| formula | functional | interface energy [J/m²] |
|---|---|---|
| YPt2 on H-terminated diamond(111) | ML-DFT-r2SCAN | 0.26 |